Estimated by a model fitted to DFT

RhTe(101̄0)/Pt₂Si(101) was studied in ML-estimated r²SCAN+rVV10, where its separation work equals 1.27 J/m^2. Within ML-estimated r²SCAN+rVV10, BaZnO₂(101̄2)/cubic CdS(110) is found to have a separation work of 1.18 J/m^2. Within ML-estimated r²SCAN+rVV10, Sc₃InN(110)/TbHg(100) is found to have a separation work of 2.61 J/m^2. Ni₃N(0001)/MgB₂(0001) was studied in ML-estimated r²SCAN+rVV10, where its separation work equals 5.04 J/m^2. ZrB₁₂(110)/ZrSe₃(001) was studied in ML-estimated r²SCAN+rVV10 (remark: this method failed a lab check: work of separation), where its separation work equals 1.33 J/m^2. Within ML-estimated r²SCAN+rVV10, cubic C(111)/hexagonal Si₃N₄(0001) is found to have a separation work of 5 J/m^2. Sr₂PdO₃(001)/MgF₂(110) was studied in ML-estimated r²SCAN+rVV10, where its separation work equals 0.63 J/m^2. Within ML-estimated r²SCAN+rVV10, P42/mnm MoO2(101) on R-3c InF3(0001) (remark: this method failed a lab check: work of separation) is found to have a separation work of 1.55 J/m^2.